cubic Ba2Ca6Ir (space group Fm-3m) by ML-DFT (r2SCAN) → mean linear CTE at 300 K 17.3 ×10⁻⁶ K⁻¹
monoclinic Ca6Au5Sn (space group Pm) by ML-r2SCAN, quasi-harmonic to first order → mean linear thermal expansion coefficient at 300 K from r2SCAN 17.8 ×10⁻⁶ K⁻¹
orthorhombic HgIn4Se3 (space group Pmn2_1) by ML-r2SCAN, quasi-harmonic to first order → mean linear thermal expansion coefficient at 300 K from r2SCAN 10.4 ×10⁻⁶ K⁻¹
tetragonal zinc thioaluminate (space group I-4) by ML-r2SCAN, quasi-harmonic to first order → mean linear thermal expansion coefficient at 300 K from r2SCAN 7.0 ×10⁻⁶ K⁻¹
tetragonal IrWAl (space group P4/nmm) by ML-r2SCAN, quasi-harmonic to first order → mean linear thermal expansion coefficient at 300 K from r2SCAN 6.4 ×10⁻⁶ K⁻¹
monoclinic Cd2Ga2AsP3 (space group C2) by ML-DFT (r2SCAN) → mean linear CTE at 300 K 6.6 ×10⁻⁶ K⁻¹
tetragonal Zr2GeSb3 (space group P-4m2) by ML-r2SCAN, quasi-harmonic to first order → mean linear thermal expansion coefficient at 300 K from r2SCAN 10.8 ×10⁻⁶ K⁻¹
orthorhombic SeOCl2 (space group Amm2) by ML-r2SCAN+rVV10 → mean linear CTE at 300 K 32.4 ×10⁻⁶ K⁻¹
tetragonal Hf2RuIn (space group P4/mmm) by ML-DFT (r2SCAN) → mean linear CTE at 300 K 8.9 ×10⁻⁶ K⁻¹
triclinic Rb3Mg12Bi6Sb3Te6As4 (space group P-1) by ML-r2SCAN+rVV10, quasi-harmonic to first order → mean linear thermal expansion coefficient at 300 K from r2SCAN 11.9 ×10⁻⁶ K⁻¹
cubic Ce3CBi (space group Pm-3m) by ML-DFT (r2SCAN) → mean linear CTE at 300 K 10.0 ×10⁻⁶ K⁻¹
rhombohedral Li2Ag2Ge (space group R-3m) by ML-r2SCAN, quasi-harmonic to first order → mean linear thermal expansion coefficient at 300 K from r2SCAN 28.7 ×10⁻⁶ K⁻¹
trigonal K2Y4C6Te5 (space group P-3m1) by ML-DFT (r2SCAN) → mean linear CTE at 300 K 13.6 ×10⁻⁶ K⁻¹
tetragonal TbReFe (space group I4/mcm) by ML-r2SCAN, quasi-harmonic to first order → mean linear thermal expansion coefficient at 300 K from r2SCAN 7.7 ×10⁻⁶ K⁻¹
orthorhombic MgTi4N5 (space group Immm) by ML-r2SCAN, quasi-harmonic to first order → mean linear thermal expansion coefficient at 300 K from r2SCAN 7.9 ×10⁻⁶ K⁻¹
rhombohedral Ba3TiO5 (space group R3m) by ML-r2SCAN, quasi-harmonic to first order → mean linear thermal expansion coefficient at 300 K from r2SCAN 12.2 ×10⁻⁶ K⁻¹
Zn4TeSe3 (space group R3m) by ML-r2SCAN+rVV10 → mean linear CTE at 300 K 7.7 ×10⁻⁶ K⁻¹
monoclinic Ag2Nb8O21 (space group C2/m) by ML-DFT (r2SCAN) → mean linear CTE at 300 K 5.3 ×10⁻⁶ K⁻¹
monoclinic C7H8O2S (space group Cc) by ML-DFT (r2SCAN) → mean linear CTE at 300 K 23.6 ×10⁻⁶ K⁻¹
triclinic Fe7Al12 (space group P-1) by ML-r2SCAN, quasi-harmonic to first order → mean linear thermal expansion coefficient at 300 K from r2SCAN 11.0 ×10⁻⁶ K⁻¹
rhombohedral HfTi2Ni9 (space group R-3m) by ML-DFT (r2SCAN) → mean linear CTE at 300 K 9.8 ×10⁻⁶ K⁻¹
tetragonal Ba2ScPd4Sn3 (space group P-4m2) by ML-r2SCAN, quasi-harmonic to first order → mean linear thermal expansion coefficient at 300 K from r2SCAN 14.3 ×10⁻⁶ K⁻¹
La2Al9Zn2Ge6 (space group C2/m) by ML-r2SCAN, quasi-harmonic to first order → mean linear thermal expansion coefficient at 300 K from r2SCAN 13.2 ×10⁻⁶ K⁻¹
Mg4P6N12O (space group I-43m) by ML-r2SCAN, quasi-harmonic to first order → mean linear thermal expansion coefficient at 300 K from r2SCAN 2.3 ×10⁻⁶ K⁻¹